{"compound": "Zr3CuAl3Sn2", "space_group": "P-62m", "method": "ML-r²SCAN", "g(EF) [per eV per atom]": 0.175}
{"compound": "hexagonal Co3 Ge2", "space_group": "P6̄m2", "method": "ML-r²SCAN", "g(EF) [per eV per atom]": 0.517}
{"compound": "tetragonal Al2 B1 Co1 In1", "space_group": "P4/mmm", "method": "ML-r²SCAN", "g(EF) [per eV per atom]": 0.290}
{"compound": "orthorhombic Ba1 Ga2 Ni1 Si1", "space_group": "Imm2", "method": "ML-r²SCAN", "g(EF) [per eV per atom]": 0.409}